# Approximate values from a learned model for possibly hypothetical materials (not first-principles results)

At the ML-r²SCAN shifted to the HSE06 gap level, Mg2CdZnSe4 (I-42m, #121) shows a refractive index at 589 nm (across c) of 2.41.